| Compound | Space group | System | Theory | Remark | Result |
|---|---|---|---|---|---|
| AlNi<sub>7</sub>As<sub>2</sub> | I4/mmm | - | ML-r²SCAN | - | orientation-averaged linear expansion coefficient α(300 K) 11.9 ppm/°C |
| PaB3As2O7 | Pc | - | ML-r²SCAN | - | electron effective mass m* 2.48 m_0 |
| Ba<sub>6</sub>SeS<sub>5</sub> | C2/m | nitrogen dopant on a sulfur site, under the most favorable growth conditions for the defect | ML-r2SCAN+rVV10 with HSE06 band edges | further charges may be stable | defect formation energy E^f for a mid-gap Fermi level 1.57 eV |
| SiYON glass (24.9 at.% Si, 14.6 at.% Y, 38.1 at.% O and 22.4 at.% N) | - | - | an ML model of a learned potential | - | ρ<sub>mass</sub> 3.75 g/cm3 |
| BiSn<sub>2</sub>NiSe<sub>7</sub> | P-3m1 | - | ML-r2SCAN+rVV10 | - | plasma frequency ω<sub>p</sub> 1.58 eV |
| SnHfN<sub>2</sub> | R-3m | - | ML-HSE06 | without LO-TO splitting | maximum zone-center phonon frequency (no LO-TO splitting) 601 cm-1 |
| BL BaGeTe3 | - | - | ML-r2SCAN+rVV10 | this method failed a lab check | work of adhesion (W<sub>ad</sub>) 0.312 J m-2 |
| Ca<sub>2</sub>SiS<sub>4</sub>(101) slab | Pnma | from the bulk band edges | ML-HSE06 | - | valence band maximum below the vacuum level 6.53 eV |
| AlSiLaON glass (24.1 at.% Al, 10.5 at.% Si, 4.3 at.% La, 56.2 at.% O and 4.9 at.% N) | - | - | ML-r2SCAN with HSE06's shift | a learned potential made the glass; this method failed a lab check | estimated Tauc gap energy E<sub>T</sub> 5.93 eV |
| Cd2SnGeAs4 | I-4 | Ge on Sn's site, in the growth that favours it most | ML-r2SCAN+rVV10 with HSE06 band edges | further charges may be stable | defect formation energy E^f for a mid-gap Fermi level 0.02 eV |
| ZnHgSSe | R3m | - | ML-HSE06+D3 | - | estimated band gap E<sub>g</sub> 1.16 eV |
| BiNi<sub>2</sub>SbO<sub>6</sub> | Fm-3m | - | ML-r²SCAN | - | electron effective mass m* 1.05 m_0 |
| Lu3Sn on amorphous HfO2 | - | - | ML-r²SCAN | a learned potential made the glass | ideal work of separation with unrelaxed surfaces 3.52 J m-2 |
| Pm-3m TmTl(110) on P-43m Cu3TaTe4(100), fit 2 | - | - | ML-r2SCAN+rVV10 with HSE06 band edges | this method failed a lab check; 4f levels left out | n-type Schottky barrier height 0.54 eV |
| silicon calcium boron oxide glass (Ca/(Si+Ca+B) = 0.22, B/(Si+Ca+B) = 0.1) | - | - | ML-r2SCAN with HSE06's shift | a learned potential made the glass; this method failed a lab check | estimated Tauc gap energy E<sub>T</sub> 6.84 eV |
| SrHfO3/PbHf0.5Sn0.5O3 on KNbO3(001) | - | - | an ML model of a dielectric-dependent hybrid + spin-orbit coupling | this method failed a lab check | band offset CBM(PbHf<sub>0.5</sub>Sn<sub>0.5</sub>O<sub>3</sub>) − CBM(SrHfO<sub>3</sub>) -2.15 eV |
| P4/nmm SrTiN2(001) on C2/c BiVO4(110) | - | - | ML-r2SCAN+rVV10 | this method failed a lab check | ideal work of separation (W<sub>sep</sub>) 1.07 J m-2 |
| Al<sub>3</sub>La<sub>4</sub>IO<sub>10</sub> | Cmm2 | - | ML-G0W0 with spin-orbit coupling | - | estimated band gap E<sub>g</sub> 5.40 eV |
| Si-F-N-B glass (35 at.% F, 15 at.% N and 7 at.% B, balance Si, density 2.743 g/cm³) | - | - | ML-r²SCAN | a learned potential made the glass | ε<sub>s</sub> 10.7 |
| CuAu(101) on BaSO4(001) (baryte structure) | - | - | ML-r2SCAN+rVV10 | this method failed a lab check | separation work 0.45 J m-2 |
| CdZnF4 | P42/mnm | - | an ML model of an optimally tuned hybrid | - | estimated band gap E<sub>g</sub> 7.99 eV |
| Nb<sub>2</sub>CS<sub>2</sub>/BiOI monolayer | - | - | ML-r2SCAN+rVV10 with HSE06 band edges | this method failed a lab check | n-type Schottky barrier height 0.89 eV |
| Ni | Fm-3m | dilute Cu solute | ML-r²SCAN | - | solution energy relative to the elemental solute 0.18 eV |
| Li3InV2O8 | P1 | neutral O vacancy, O-rich | ML-r²SCAN | - | E<sub>form</sub> 4.23 eV |